Surrogate-model predictions

formula & symmetry & system & functional & result \\
\hline
SnO2 & P42/mnm & interstitial platinum diffusion, rutile, charge 0 & surrogate HSE06 & migration barrier 0.88 eV \\
SiC & - & interstitial Cr in charge state 0, 3C & surrogate r2SCAN & hopping barrier for long-range diffusion 3.21 eV \\
rutile TiO2 & - & interstitial F atoms in the -1 charge state & surrogate HSE06 & migration barrier 0.61 eV \\